NiIr4Ga4 (I4/mmm) by ML-r²SCAN → reflectance (550 nm) 54.1 %
MgSnAsP (I212121), C on As's site by ML-r²SCAN+rVV10 with HSE06 band edges (remark: further charges may be stable) → transition level below conduction band (0/-1) 1.56 eV
HfLa2SrO6 (No. 148) by ML-r²SCAN shifted to the HSE06 gap → refractive index at 589 nm (across c) 2.03
In3Ni4YO14 (No. 166) by ML-r²SCAN shifted to the HSE06 gap → Abbe number 5.86
Ga2ZnLa (No. 62) by ML-r²SCAN → absorption of a small sphere in water (700 to 1350 nm) 4.93 μm²/μm³
LaCuZnMg3Y3 (No. 174) by ML-r²SCAN → interband ε2 (2 eV) 18.5
BeNi3Zr2 (No. 194) by ML-r²SCAN → density 7.61 g/cm³
Ni36MnO18 (No. 156) by ML-r²SCAN → largest atomic moment 3.9 μB
ordered Rb2AgAs0.5P0.5 (No. 173) by ML-r²SCAN+rVV10 → distance to the next valence band 0.073 eV
Sr3ScAs3 (Pnma) by ML-r²SCAN+rVV10 → highest phonon frequency 291 cm-1
Zn5Pd6Rh (No. 65) by ML-r²SCAN → interband ε2 (1 eV) 44.6
Ba2OF2 (No. 137) by ML-r²SCAN → hole mass (along c) 14.4 m_e
Mn5AsS2 (No. 139) by ML-r²SCAN+rVV10 → daylight through a 10 nm film 30.9 %
La7CrSiW (No. 99) by ML-r²SCAN → density 6.69 g/cm³
H3O4N (No. 33) by ML-r²SCAN+rVV10 shifted to the HSE06 gap → Abbe number 52.4
PuCdNa2Cl8 (No. 2) by ML-r²SCAN+rVV10 → density 3.62 g/cm³